Calculated results with some random noise added

* m-hafnium oxide, Sn_Hf–W_Hf: approximate HSE E_b (> 0 is attractive) for Sn_Hf^{-2} + W_Hf^{-1} → (Sn_Hf-W_Hf)^{-3} -0.45 eV
* diamond cubic Si (Fd-3m), interstitial C next to interstitial C: approximate HSE E_b (> 0 is attractive) for neutral pair from neutral constituents 3.03 eV